Wherever a method is named below, the value is a machine-learned estimate of what it would give, not a calculation or measurement. Some random noise has been added.

The predicted relaxed work of separation (cost per unit area of detaching the film, with the impurity on the more favourable face) for the Cr(110)/Fe2P-type Pd2Si(10-11) junction incorporating Cl at a coverage of 1/4 ML (remark: not checked against measurements), using estimated r2SCAN, is about 1.1 J/m2.
Within estimated HSE06, the pair binding energy (neutral charge states, negative if unbound) for Co substituting for Si with the B_i defect as its nearest neighbour in SiC (P63mc) comes to about 4.9 eV.
With the estimated r2SCAN functional, the work of adhesion (energy per area to part the interface into relaxed surfaces, leaving the impurity where the energy is lower) for Fe(110) bonded to MnP-type NiGe(210) with N at an areal density of 5.0 nm^-2 in between (remark: not checked against measurements) works out to 2.2 J/m2.
For Cu2O in which an empty O lattice site has captured an interstitial Pt atom, the pair dissociation energy (energy needed to split the neutral pair into isolated neutral defects) expected from estimated HSE06 is 2.0 eV.
At the estimated HSE06 level, the neutral-pair binding energy for interstitial Li and a single As atom replacing W on neighbouring sites in WSe2 (P63/mmc) is 1.5 eV.
The entry for substitutional Pt on the Si site and an extra Ru atom between lattice sites in adjacent positions in the silicon lattice records the estimated HSE06 complex binding energy (sum of the two neutral formation energies minus that of the neutral pair) as 1.40 eV.
According to estimated HSE06, the binding energy (neutral pair relative to its separate neutral parts, positive if bound) for tetragonal SrTiO3 containing a single Nb atom replacing Ti and a single Cd atom replacing Sr as nearest neighbours equals about 0.7 eV.
For an interstitial Co atom paired with substitutional Sb on the Si site at nearest-neighbour distance in silicon (remark: all defects neutral), the defect-defect binding energy at the estimated HSE06 level of theory is 0.4 eV.
Estimated r2SCAN puts the dopant segregation energy (positive if the dopant prefers the semiconductor interior to every interface site) for the Ag/Ge(001) heterointerface hosting a single W interstitial (remark: an idealized interface) at about -1.68 eV.
The table lists the estimated HSE06 association energy (energy released on pairing, with all species neutral) for a complex of Ni substituting for W and Cd occupying one W site at nearest-neighbour separation in bulk 2H-WSe2 as 0.9 eV.
Estimated HSE06 puts the pair binding energy for zinc-blende GaP with O at a site normally held by P sitting right next to F substituting for P (remark: all defects neutral) at about 0.7 eV.
In the case of the nearest-neighbour configuration of Ti substituting for Si and Hf on a host lattice site in Si (Fd-3m), the pairing energy (isolated neutral defects minus neutral pair, positive if bound) from estimated HSE06 is about 2.07 eV.
For a system consisting of GaSb (F-43m) with the Sc_i defect sitting right next to Si on the Ga sublattice (remark: all defects neutral), the estimated HSE06 binding energy is 0.16 eV.
In the estimated r2SCAN+rVV10 description of the Pd(001)/TiN(001) (rock salt structure) interface after the addition of H impurities at 4.2e14 cm⁻² (remark: this method has passed no lab check, and failed one on pairs that react), the relaxed work of separation (cost per unit area of detaching the film, with the impurity on the more favourable face) is 2.5 J/m².
